{"formula": "P4/mmm MnGa(001) on R-3c LaAlO3(11-20)", "xc": "ML-r2SCAN+rVV10 with HSE06 band edges", "remark": "this method failed a lab check", "electron barrier [eV]": 1.12}
{"formula": "CaSnS2", "sg": "P2_1/c, No. 14", "xc": "ML-r2SCAN+rVV10", "hole mass [m_e]": 0.284}